ML estimates (not first-principles results)

| crystal | symmetry | system | theory | remark | result |
|---|---|---|---|---|---|
| Fe3Si on AlN(10-10) | - | - | ML-r²SCAN | - | interface energy 3.16 J/m² |
| Ba2In3Zn2 | C2/m, #12 | - | ML-r²SCAN | - | bulk modulus 34.8 GPa |
| InS6Y3 | Pnnm, #58 | In on the Y site | ML-r²SCAN with HSE06 band edges | further charges may be stable | transition level above valence band (0/-1) 1.80 eV |
| amorphous 53.8La2O3·32.3SiO2·13.8TiO2 | - | - | ML-HSE06 | a learned potential made the glass | predicted gap with tail states 5.03 eV |
| crystalline W3AlN4/a-HfSiO4 | - | - | ML-r²SCAN | a learned potential made the glass | unrelaxed work of separation 1.29 J/m² |
| NiAs on InGaP2(001) | - | - | ML-r²SCAN | - | interface energy 0.77 J/m² |
| Os(10-10) contact to monolayer TiS3 | - | - | ML-r²SCAN+rVV10 with HSE06 band edges | this method failed a lab check | electron barrier 0.08 eV |
| β-Al0.75Ga1.25O3/β-In0.25Ga1.75O3 heterostructure on β-Al1.25Ga0.75O3(010) | - | - | an ML model of a dielectric-dependent hybrid + spin-orbit coupling | this method failed a lab check | electron barrier from the first layer into the second -1.14 eV |
| Pa-3 PdSb2(111)/Pm-3m Pd3Sn(111) interface | - | - | ML-r²SCAN+rVV10 | this method failed a lab check | work of separation 2.30 J/m² |
| Pd2W3 | I4/mmm, #139 | - | ML-r²SCAN | - | bulk modulus 269 GPa |
| Hf3Cu4SiO12 | P-1 | - | ML-r²SCAN | - | shear modulus 77 GPa |
| In0.375Al0.625P/GaSb heterostructure on GaAs0.4375Sb0.5625(001) | - | - | ML-HSE06 + spin-orbit coupling | this method failed a lab check | electron barrier from the first layer into the second 0.37 eV |
| Pt | - | dilute-limit Mn incorporation | ML-r²SCAN | - | heat of solution from its element -2.15 eV |
| SrBi2Se4 | I-42d | (101) surface | ML-r²SCAN | - | ionization potential 5.40 eV |
| NbRb3S3Te | Pnma, #62 | - | ML-r²SCAN and r²SCAN+rVV10 | - | electronic permittivity 3.84 |
| Mo | - | dilute-limit Rh incorporation | ML-r²SCAN | - | heat of solution from its element 0.60 eV |